Estimates from a network trained on simulations for materials that may not exist.

ML-r2SCAN run on Co8Mn7CrS16 (cobalt manganese chromium sulfide) (P-1) finished: static dielectric constant ε0 = 15.3
ML-r2SCAN run on HgIn2Te4 (I-4) finished: static dielectric constant ε0 = 14.2
ML-r2SCANh run on ZnZrNb2O8 (zinc zirconium niobium oxide) (Cmc21) finished: static dielectric constant ε0 = 39.7
ML-r2SCAN+U and HSE06 run on CsNi3O8 (C2/m) finished: static dielectric constant ε0 = 7.6
ML-r2SCAN+U and HSE06 run on Li2MnF4 (lithium manganese fluoride) (P-1) finished: static dielectric constant ε0 = 6.6
ML-r2SCAN run on Fr2K2CdTe2S3 (C2) finished: static dielectric constant ε0 = 8.8
ML-HSE06 run on Ba3Y4O9 (R3) finished: static dielectric constant ε0 = 27.3
ML-r2SCAN and r2SCAN+rVV10 run on Ac3TaO7 (actinium tantalum oxide) (Cmcm) finished: static dielectric constant ε0 = 39.3
ML-r2SCAN run on chekhovichite (Bi2Te2O5(TeO3)2) finished: static dielectric constant ε0 = 29.6
ML-r2SCAN and r2SCAN+rVV10 run on CdGaSbSe (R3m) finished: static dielectric constant ε0 = 12.9
ML-r2SCAN run on LiSr3TaO6 (lithium strontium tantalum oxide) (R-3c) finished: static dielectric constant ε0 = 22.2
ML-r2SCAN+U and HSE06 run on Ba2Cr(SeS3)2Cl2 (Pnnm) finished: static dielectric constant ε0 = 8.8
ML-r2SCAN+U and HSE06 run on KMn6NiP6O23 (P21) finished: static dielectric constant ε0 = 8.1
ML-r2SCAN run on K3AgS2 (Ibam) finished: static dielectric constant ε0 = 6.6
ML-HSE06 run on Lu2GaAlO6 (lutetium gallium aluminum oxide) (P21/c) finished: static dielectric constant ε0 = 17.1
ML-r2SCAN and r2SCAN+rVV10 run on CdSiAsP (I212121) finished: static dielectric constant ε0 = 12.6
ML-r2SCAN run on RbTaSi2O7 (P4bm) finished: static dielectric constant ε0 = 9.9
ML-r2SCAN+U and HSE06 run on FeF6 (iron fluoride) (C2/c) finished: static dielectric constant ε0 = 5.25
ML-r2SCAN+rVV10 run on CaTe (Cccm) finished: static dielectric constant ε0 = 12.4
ML-r2SCAN and HSE06 run on Li3NbO4 (lithium niobium oxide) (I-43m) finished: static dielectric constant ε0 = 17.5
ML-r2SCAN and r2SCAN+rVV10 run on In2Te2Se (Imm2) finished: static dielectric constant ε0 = 12.0
ML-r2SCAN run on Na2ZnGeO4 (I-4) finished: static dielectric constant ε0 = 6.48
ML-r2SCAN run on Zn2CuAg2F12 (I-4) finished: static dielectric constant ε0 = 8.7
ML-r2SCAN run on C14H14O2S2 (C2/c) finished: static dielectric constant ε0 = 3.97